Learned estimates of DFT results for real and hypothetical materials:

[ML-DFT-r2SCAN] ThHfN2(10-17) [No. 166]: surface energy = 1.71 J/m²
[ML-DFT-r2SCAN] Pd4CdSi2 [No. 136]: resistivity at 300 K = 20.4 μΩ cm
[an ML model of a dielectric-dependent hybrid+SOC] β-Al0.75In0.25GaO3/β-Al1.25Ga0.75O3 on β-Ga2O3(001) (remark: this method failed a lab check): electron barrier from the first layer into the second = 0.65 eV
[an ML model of a dielectric-dependent hybrid+SOC] interface of β-AlGaO3 with β-AlGa0.5In0.5O3 on β-Al0.25In0.25Ga1.5O3(−201) (remark: this method failed a lab check): hole barrier from the first layer into the second = -0.33 eV
[ML-DFT-r2SCAN] Be3UO6 [P21/c] (remark: without LO-TO splitting): highest zone-center phonon frequency = 960 cm⁻¹
[ML-DFT-r2SCAN] MgNb2ZnCo12 [No. 186]: plasma frequency = 2.71 eV
[ML-r2SCAN+rVV10] Zr0.49Hf0.27Si0.24O2 glass (remark: a learned potential made the glass): formation energy = -3.49 eV/atom
[ML-r2SCAN+rVV10] As48S6Sb24Se22 glass (remark: a learned potential made the glass): Young's modulus = 24.1 GPa
[ML-DFT-r2SCAN] AlGaFeTe8Os3 [No. 148]: plasma frequency = 1.06 eV
[an ML model of a learned potential] Si0.85Y0.15O1.925 glass: density = 2.58 g/cm³
[ML-r2SCAN with HSE06 band edges] TiAl/Si (110) interface (remark: this method failed a lab check): electron barrier = 0.31 eV
[ML-DFT-r2SCAN] Ca4Ga2SnGe3Ru10 [No. 148]: predicted band gap = 0.00 eV